These calculated values have been blurred a little, so none is exact

When the Ca-Hf pair (Ca(Zr)–Hf(Zr)) in monoclinic ZrO₂ is calculated with approximate HSE06 (remark: the host may rearrange around Ca_Zr–Hf_Zr(0)), the (0/2−) level's depth below the conduction band minimum is 3.73 eV.
When Si at the Hf position (Si(Hf)) in HfO₂ in #29 is calculated with approximate HSE06, the (0/−) level's depth below the conduction band minimum is 1.33 eV.
We ran approximate HSE06 on the Al-Ti pair (Al(Hf)–Ti(Hf)) in ordered Hf₀.₅Zr₀.₅O₂ in #7 (ordered mixed crystal) (remark: Al_Hf–Ti_Hf can rearrange into a lower defect) and found that its (2−/3−) level's depth below the conduction band minimum is 0.63 eV.